Estimated by a model fitted to DFT

tetragonal Ta5Si3(110) on monoclinic Ta2Se3(10-1) by ML-predicted r²SCAN+rVV10 => work of separation per unit area 1.81 J/m²
fcc Pt(111) on tetragonal Ca3BN3(110) by ML-predicted r²SCAN+rVV10 (remark: this method failed a lab check: work of separation) => work of separation per unit area 2.02 J/m²
Fm-3m HoS(100) on I4/mmm Ca4Bi2O(001) by ML-predicted r²SCAN+rVV10 (remark: this method failed a lab check: work of separation) => work of separation per unit area 0.65 J/m²
P63/mmc Ti3Al(0001) on Pm-3m KZnF3(110) by ML-predicted r²SCAN+rVV10 (remark: this method failed a lab check: work of separation) => work of separation per unit area 2.05 J/m²
Sn(100) on top of O-terminated delafossite-type PtCoO2(0001) by ML-predicted r²SCAN+rVV10 (remark: this method has passed no lab check, and failed one on pairs that react) => interface separation energy 2.47 J/m²
Ti(0001) on top of rock salt-type TiC(001) by ML-predicted r²SCAN+rVV10 (remark: this method has passed no lab check, and failed one on pairs that react) => interface separation energy 3.93 J/m²
trigonal Co2AlSi2(01-11) on hexagonal Ta3AlC2(0001) by ML-predicted r²SCAN+rVV10 => work of separation per unit area 4.5 J/m²
cubic Ca(111) on layered antiperovskite Na4OI2(001) by ML-predicted r²SCAN+rVV10 (remark: this method failed a lab check: work of separation) => work of separation per unit area 0.19 J/m²
cementite-type Cr3C(010) on D0a TaNi3(100) by ML-predicted r²SCAN+rVV10 => work of separation per unit area 5.58 J/m²
rock-salt TbTe(100) on chalcopyrite ZnSnSb2(100) by ML-predicted r²SCAN+rVV10 (remark: this method failed a lab check: work of separation) => work of separation per unit area 0.84 J/m²
I41/amd GdVO4(100) on R-3m Sb2Te3(0001) by ML-predicted r²SCAN+rVV10 => work of separation per unit area 0.28 J/m²
cubic YPd3(110) on cubic Li2S(110) by ML-predicted r²SCAN+rVV10 (remark: this method failed a lab check: work of separation) => work of separation per unit area 1.64 J/m²